Crystal  Functional  Remark  Formation energy per atom (ΔE_f) [eV atom⁻¹]
melt-quenched amorphous GaO₀.₈₁₄N₀.₄₅₈  ML-DFT (r2SCAN)  a learned potential made the glass  -1.65
melt-quenched amorphous As₂₆Ge₇Se₆₇  ML-r2SCAN+D3  a learned potential made the glass  -0.05